## amorphous Zr41Al33Hf26 oxynitride with 17% N
ML-r2SCAN+rVV10 results
remark: a learned potential made the glass
elastic modulus: 152 GPa

## amorphous Fe<sub>88</sub>Nb<sub>6</sub>P<sub>6</sub> (at.%)
ML-r²SCAN results
remark: a learned potential made the glass; the modulus is about 15% above a fully relaxed glass's
elastic modulus: 145 GPa

## amorphous Si<sub>0.73</sub>Al<sub>0.2</sub>Ca<sub>0.07</sub>O<sub>1.01</sub>N<sub>0.55</sub>
ML-r2SCAN+rVV10 results
remark: a learned potential made the glass
elastic modulus: 132 GPa

## amorphous Si41K40Al12B7 oxide
ML-r2SCAN+rVV10 results
remark: a learned potential made the glass
elastic modulus: 36 GPa

## amorphous Pb93In7 oxide
ML-r2SCAN+rVV10 results
remark: a learned potential made the glass
elastic modulus: 31 GPa

## amorphous (ZrO<sub>2</sub>)<sub>0.912</sub>(Bi<sub>2</sub>O<sub>3</sub>)<sub>0.036</sub>(TiO<sub>2</sub>)<sub>0.052</sub>
ML-r2SCAN+rVV10 results
remark: a learned potential made the glass
elastic modulus: 133 GPa

## amorphous (SiO<sub>2</sub>)<sub>0.743</sub>(GeO<sub>2</sub>)<sub>0.209</sub>(B<sub>2</sub>O<sub>3</sub>)<sub>0.047</sub>
ML-r2SCAN+rVV10 results
remark: a learned potential made the glass
elastic modulus: 57 GPa

## amorphous Ge<sub>4</sub>Si<sub>20</sub>Te<sub>9</sub>Se<sub>67</sub> (at.%)
ML-r2SCAN+rVV10 results
remark: a learned potential made the glass
elastic modulus: 12 GPa